Crystal, Space group, Case, Functional, Result
Rh2PtZn8, Immm, (015)-oriented surface, ML-DFT-r2SCAN, r²SCAN adsorption energy of S -1.39 eV
Hf2Ti2Mn6Zn4Au, C2/m, (13-2) surface, ML-DFT-r2SCAN, ΔE_CO* (r2SCAN) -2.46 eV